| formula | symmetry | case | method | remark | result |
|---|---|---|---|---|---|
| In2AlP3 | I-4m2, No. 119 | P vacancy (V_P), under the most favorable growth conditions for the defect | ML-r2SCAN+rVV10 with HSE06 band edges | further charges may be stable | defect formation energy at mid-gap 2.07 eV |
| lithium triniobate | Cmcm, No. 63 | substitutional N impurity at the O site (N_O) | ML-r2SCAN with HSE06 band edges | further charges may be stable | ε(+/0) − E_v 1.06 eV |